Output of a DFT surrogate for materials that may not exist (not calculations):

Within ML-r2SCAN+rVV10, the Ge_La + La_Ge antisite pair in La6Ge2PSe3 (#12) (charge: 0) is found to have a formation energy of a pair of neighbouring anti-site defects of 7.59 eV.

Within ML-DFT (r2SCAN), largely disordered NiSc on amorphous Al2O3 (remark: a learned potential made the glass) is found to have an unrelaxed interfacial separation energy per unit area of 4.17 J/m^2.

glassy Te0.81Sn0.16Sb0.03 was studied in ML-r2SCAN with HSE06's shift (remark: a learned potential made the glass; this method failed a lab check), where its predicted optical band gap Eg from the Tauc plot equals 0.30 eV.

BaS(100) [Fm-3m] on a Ni3Sn4(001) [C2/m] substrate was studied in ML-r2SCAN+rVV10 (remark: this method failed a lab check), where its interfacial work of separation equals 0.77 J/m^2.

Within ML-r2SCAN with hybrid band edges, amorphous Ga0.9Zn0.1O1.45 on GaN (remark: a learned potential made the glass; this method failed a lab check) is found to have a conduction band offset (CBO, the insulator minus the semiconductor) of 0.30 eV.

silicon aluminum yttrium oxynitride glass (Al/(Si+Al+Y) = 0.2, Y/(Si+Al+Y) = 0.04, N/(N+O) = 0.39) was studied in an ML model of a learned potential, where its ρ equals 2.82 g/cm^3.

Sn on Bi's site in DyPdBi (F-43m) was studied in ML-hybrid DFT (HSE06) (remark: further charges may be stable; 4f levels left out), where its acceptor ionization energy (−/0) equals 0.01 eV.

the ZnSnO3 (11-23) surface (#161) was studied in ML-r2SCAN+U, where its E_surf equals 1.67 J/m^2.

Within ML-r2SCAN+rVV10, CaTiO3(100) [Pnma] on a SrGa2Te4(010) [Cccm] substrate (remark: this method failed a lab check) is found to have an interfacial work of separation of 0.51 J/m^2.

Within ML-DFT (r2SCAN), the dilute limit of Al doping in Zr (#194) is found to have an enthalpy of solution from the pure element of -0.83 eV.

Within ML-r2SCAN+rVV10, the MnTeO3 (33-1) surface (#12) is found to have an E_surf of 0.45 J/m^2.

ScNb4In3Sb4O24 (#217) was studied in ML-DFT (r2SCAN), where its ΔHf equals -2.22 eV atom⁻¹.